Machine-learning estimates, not calculations

ML-r²SCAN+rVV10 run on film of CuAlTe₂(001) on Ba₂ZrO₄(001) finished: work of separation = 0.46 J/m2
ML-r²SCAN+rVV10 run on film of PtSb(101̄0) on Cr₂AlC(101̄0) finished: work of separation = 1.45 J/m2
ML-r²SCAN+rVV10 run on film of ZrTe(112̄0) on TiO₂(101) (I4₁/amd) (remark: this method failed a lab check: work of separation) finished: work of separation = 1.19 J/m2
ML-r²SCAN+rVV10 run on film of GaP(100) on Rb₂O(100) finished: work of separation = 0.51 J/m2
ML-r²SCAN+rVV10 run on film of Ni(110) on trigonal SiO₂(101̄1) (remark: this method failed a lab check: work of separation) finished: work of separation = 2.35 J/m2
ML-r²SCAN+rVV10 run on film of hexagonal CdSe(112̄0) on RbNdO₂(101̄4) finished: work of separation = 0.67 J/m2
ML-r²SCAN+rVV10 run on film of Cs₂GeF₆(110) on tetragonal GeO₂(110) finished: work of separation = 0.39 J/m2
ML-r²SCAN+rVV10 run on Sr(111) on Li2O(110) (antifluorite structure) (remark: this method failed a lab check: a work of adhesion's change between two substrates) finished: work of separation = 0.55 J/m2
ML-r²SCAN+rVV10 run on F-43m ZnTe(100) on I-42d MgGeAs2(001) finished: work of separation = 1.38 J/m2
ML-r²SCAN+rVV10 run on P4/nmm SrHBr(001) on Amm2 KNbO3(010) finished: work of separation = 0.55 J/m2
ML-r²SCAN+rVV10 run on Cmcm Fe3Al2Si4(010) on I41md NbAs(001) finished: work of separation = 4.52 J/m2
ML-r²SCAN+rVV10 run on film of NbAu₂(101̄0) on RbSmO₂(0001) (remark: this method failed a lab check: work of separation) finished: work of separation = 0.71 J/m2
ML-r²SCAN+rVV10 run on film of NbAs(101) on HfSe₂(0001) (remark: this method failed a lab check: work of separation) finished: work of separation = 0.51 J/m2
ML-r²SCAN+rVV10 run on film of cubic TaN(100) on Cs₂S₃(010) (remark: this method failed a lab check: work of separation) finished: work of separation = 0.64 J/m2
ML-r²SCAN+rVV10 run on Fm-3m NdTe(100) on P21/m ZrSe3(001) (remark: this method failed a lab check: work of separation) finished: work of separation = 0.96 J/m2
ML-r²SCAN+rVV10 run on film of Zr₅Al₃C(101̄1) on CoSn₂(101) finished: work of separation = 2.7 J/m2